Machine-learning estimates

ML-r2SCAN meta-GGA predicts that glassy SiO₂-B₂O₃-SrO (molar ratio 62.9:25.8:11.3) (remark: a learned potential made the glass) has a static dielectric constant ε_0 of 4.7.
ML-r2SCAN meta-GGA gives glassy In₂O₃-Ga₂O₃-ZnO-ZrO₂ (molar ratio 30:23.8:33.8:12.3) (remark: a learned potential made the glass) a static dielectric constant ε_0 of 15.
ML-r2SCAN meta-GGA gives glassy SnO₂-In₂O₃-SiO₂-Ga₂O₃ (molar ratio 71.5:8.9:16.8:2.8) (remark: a learned potential made the glass) a static dielectric constant ε_0 of 13.
ML-r2SCAN meta-GGA predicts that glassy WO₃-TiO₂ (molar ratio 79:21) (remark: a learned potential made the glass) has a static dielectric constant ε_0 of 13.
ML-r2SCAN meta-GGA predicts that glassy Zr₀.₆₁Mg₀.₃Ba₀.₀₉O₁.₂₃N₀.₂₅ (remark: a learned potential made the glass) has a static dielectric constant ε_0 of 20.
ML-r2SCAN meta-GGA predicts that amorphous Hf76Mg24 oxide (remark: a learned potential made the glass) has a static dielectric constant ε_0 of 18.
ML-r2SCAN meta-GGA gives glassy ZnO-In₂O₃-SiO₂-Ga₂O₃ (molar ratio 73.8:17.9:7.1:1.2) (remark: a learned potential made the glass) a static dielectric constant ε_0 of 13.
ML-r2SCAN meta-GGA predicts that glassy Se₇₄Ga₁₄Zn₆In₆ (remark: a learned potential made the glass) has a static dielectric constant ε_0 of 13.
ML-r2SCAN meta-GGA predicts that glassy Ta₂O₅-Lu₂O₃-HfO₂ (molar ratio 47.5:19.2:33.3) (remark: a learned potential made the glass) has a static dielectric constant ε_0 of 17.
ML-r2SCAN meta-GGA gives glassy TiO₂-MgO (molar ratio 72:28) (remark: a learned potential made the glass) a static dielectric constant ε_0 of 25.
ML-r2SCAN meta-GGA predicts that amorphous Zn32Ga31Ge25In12 oxide (remark: a learned potential made the glass) has a static dielectric constant ε_0 of 12.
ML-r2SCAN meta-GGA predicts that amorphous Mg30Hf30Ag20Si20 oxide (remark: a learned potential made the glass) has a static dielectric constant ε_0 of 13.